## Sr4CaMg2ZnSe8 (space group P21/m)
ML-HSE06, on the structure from r2SCAN+rVV10 results
optical dielectric constant ε$_{∞}$ calculated with HSE06: 5.13

## Ba$_{4}$MgS$_{5}$ (space group No. 87)
ML-r²SCAN results
high-frequency dielectric constant ε$_{∞}$: 4.75

## In$_{5}$Ga$_{5}$N$_{6}$O$_{6}$ (space group No. 189)
ML-r²SCAN results
ion-clamped dielectric constant (r²SCAN): 5.56

## Cu$_{4}$HfSe$_{4}$ (space group No. 121)
ML-r2SCAN and r2SCAN+rVV10 results
high-frequency dielectric constant ε$_{∞}$: 8.2

## CaAgP (space group P63/mmc)
ML-r²SCAN results
ion-clamped dielectric constant (r²SCAN): 11.9

## CaAsP (space group No. 5)
ML-r²SCAN results
ion-clamped dielectric constant (r²SCAN): 11.9

## MgZn3Se3S (space group C2/m)
ML-r²SCAN results
ion-clamped dielectric constant (r²SCAN): 5.55

## Sn$_{3}$SO$_{2}$ (space group No. 64)
ML-r²SCAN results
ion-clamped dielectric constant (r²SCAN): 8.2

## CaMgTeO$_{6}$ (space group No. 149)
ML-r2SCAN+U results
high-frequency dielectric constant ε$_{∞}$: 3.31

## RbTaO$_{3}$ (space group No. 38)
ML-r²SCAN results
ion-clamped dielectric constant (r²SCAN): 4.50

## Pa$_{8}$Bi$_{7}$SbPb$_{16}$O$_{48}$ (space group No. 1)
ML-r²SCAN results
high-frequency dielectric constant ε$_{∞}$: 5.58

## Ba$_{9}$Tb$_{12}$YRuO$_{30}$ (space group No. 148)
ML-HSE06 results
high-frequency dielectric constant ε$_{∞}$: 3.81

## LaP3O9 (space group Pnma)
ML-r²SCAN results
high-frequency dielectric constant ε$_{∞}$: 2.62

## Rb$_{10}$EuDyO$_{8}$ (space group No. 3)
ML-r2SCAN+U and HSE06 results
high-frequency dielectric constant ε$_{∞}$: 2.86

## V$_{2}$Pb$_{4}$S$_{2}$O$_{11}$ (space group No. 167)
ML-r²SCAN results
high-frequency dielectric constant ε$_{∞}$: 4.55

## CaLa2Y2MgPd2O12 (space group Cm)
ML-r²SCAN results
ion-clamped dielectric constant (r²SCAN): 5.60

## Pr2NiZrO6 (space group P21/c)
ML-HSE06 results
high-frequency dielectric constant ε$_{∞}$: 4.42

## K$_{2}$Se$_{3}$ (space group No. 36)
ML-HSE06 results
high-frequency dielectric constant ε$_{∞}$: 5.17

## Li$_{2}$Nb$_{4}$O$_{11}$ (space group No. 12)
ML-HSE06 results
high-frequency dielectric constant ε$_{∞}$: 4.24

## GdO2 (space group C2/c)
ML-HSE06 results
high-frequency dielectric constant ε$_{∞}$: 3.87

## Cu$_{2}$HgSiTe$_{4}$ (space group No. 7)
ML-r²SCAN results
ion-clamped dielectric constant (r²SCAN): 12.8

## InSbSe$_{3}$ (space group No. 36)
ML-r²SCAN results
high-frequency dielectric constant ε$_{∞}$: 11.8

## Ca4SbAsO (space group I4mm)
ML-r2SCAN and r2SCAN+rVV10 results
high-frequency dielectric constant ε$_{∞}$: 7.21

## BaTaSbSe6 (space group P-31c)
ML-r²SCAN results
high-frequency dielectric constant ε$_{∞}$: 9.9